Estimates, from a fitted model

# ML-estimated formation enthalpy [eV/at.]
Ti0.85Mn0.15C0.95, -0.84
Lu4Ga3, -0.63
CdNb [Pnma], 0.07
Ba5Na3Bi4P3O20, -2.44
Cu2SeO3 [#14], -0.76
Mg2Al2SeO8, -2.61
SrMn2S3, -1.53
Li6Sn2Se5, -1.05
TiH1.47Br0.03, -0.47
Hf3Ge7N6O11, -1.84
SrAs12, -0.18
Cs2Na0.95Li0.05NdCl6, -2.49
KSmSe2 [R-3m], -1.99
BiS0.25Se0.75Cl [#62], -0.68
Al3ClO4, -3.20
TiNb2, -0.03
CuAs2, -0.07
Ba3Ca2CrGe2O12, -2.74
Ti0.908Nb0.196Zr0.004Al0.892 [#123], -0.39
Cl5V [C2/m], -1.08
TeBr2, -0.32
Sn2Te3, -0.25
MnSiIr2, -0.54
Nb2Se9, -0.53